Surrogate-model predictions

compound & symmetry & system & theory & remark & result \\
\hline
zincblende zinc monoselenide & - & migration of the indium interstitial, 1+ charge state & ML-DFT-r2SCAN & - & migration barrier 1.04 eV \\
cubic yttrium sesquioxide & - & complex formed by substitutional chlorine on the oxygen site and substitutional chlorine on the oxygen site (Cl_O–Cl_O) & surrogate DFT-HSE06 & shallow levels aren't counted & transition level above valence band (-1/-2) 5.65 eV \\
wurtzite gallium mononitride & - & complex formed by substitutional niobium on the gallium site and beryllium at an interstitial site (Nb_Ga–Be_i) & estimated DFT-HSE06 & shallow levels aren't counted & transition level below conduction band (+4/+3) 1.98 eV \\
bixbyite diindium trioxide & - & complex formed by substitutional lutetium on the indium site and nitrogen at an interstitial site (Lu_In–N_i) & ML-estimated DFT-HSE06 & shallow levels aren't counted & transition level above valence band (0/-1) 2.24 eV \\
tetragonal zirconium(IV) oxide & - & migration of the vanadium interstitial, 2+ charge state & estimated DFT-r2SCAN & - & migration barrier 2.15 eV \\
red copper oxide & Pn-3m, No. 224 & complex formed by substitutional lutetium on the copper site and substitutional lutetium on the copper site (Lu_Cu–Lu_Cu) & estimated DFT-HSE06 & shallow levels aren't counted & transition level above valence band (+2/+1) 1.25 eV \\
wurtzite aluminium nitride & P63mc, No. 186 & complex formed by substitutional tin on the aluminum site and substitutional strontium on the aluminum site (Sn_Al–Sr_Al) & ML-predicted DFT-HSE06 & shallow levels aren't counted & transition level above valence band (+2/+1) 0.34 eV \\
diamond cubic elemental silicon & - & complex formed by tellurium at a substitutional site and lithium at an interstitial site (Te_Si–Li_i) & surrogate DFT-HSE06 & - & binding energy (positive if they attract) (Te_Si(+2) + Li_i(+1) → Te_Si–Li_i(+3)) -0.74 eV \\